Properties predicted by machine learning for known or invented materials (not calculations):

ML-r²SCAN+rVV10 run on TlCdF3 (space group R3c), (11-20) surface finished: ionization potential = 6.86 eV
ML-r²SCAN+rVV10 run on gallium arsenide (GaAs) (space group Cm), (010)-oriented surface finished: γ_surf = 0.79 J/m²
ML-r²SCAN+rVV10 run on Pd(111)/single-layer SnO contact finished: work per unit area to rigidly separate the interface = 2.35 J/m²
ML-r²SCAN+rVV10 run on ordered TlBr0.4Cl0.6 (space group C2/m) finished: formation energy from the elements = -1.07 eV per atom